Rough figures, taken from calculations and perturbed at random

At the approximate r2SCAN level, Sn_int^+2 in GeO2 (P42/mnm) (rutile) (remark: r2SCAN's barrier changed by -0.31 eV from the smaller supercell to the larger, so it may not be converged in the cell's size; In r2SCAN, at the highest saddle, a mostly filled level lies 0.25 eV above the host's conduction edge, so with that method's gap the defect may not hold this charge there) shows a diffusion barrier (within the (0 0 1) plane) of 3.63 eV.

At the approximate r2SCAN level, S(i) carrying total charge 0 in C (diamond-cubic) shows a diffusion barrier (in all three dimensions) of 3.29 eV.

According to approximate HSE06, Ni atom at an interstitial site in charge state +2 in BeO (P63mc) (wurtzite, unpaired electrons: 2) has a migration barrier (within the (0 0 1) plane) of 1.22 eV.